Estimates, from a fitted model

# ML-estimated forbidden gap [electron volts]; ML-estimated formation enthalpy [eV per atom]; ML-estimated atomic volume Ω [Å³]; ML-estimated room-temperature thermal conductivity [W m⁻¹ K⁻¹]; ML-estimated melting point [K]
BaTl2Cu2Se4 | 0.9 -0.69 25.4 0.489 971
barium gadolinium tantalum oxide | 4.6 -3.45 15.35 2.83 2614
Ga0.6Al1.4O3 | 7.2 -3.11 9.09 10.5 2046
K10Cd4Ge4S17 | 3.1 -1.09 26.4 1.04 1094
erbium orthoaluminate | 7.9 -3.77 10.07 6.7 2190
Cs2SeI6 | 1.3 -0.77 42.6 0.416 714
TlGa0.9In0.1Te2 | 1.0 -0.42 30.6 0.501 1005
Na2In2Ge0.2Sn0.8Se6 | 2.2 -0.78 29.2 0.96 902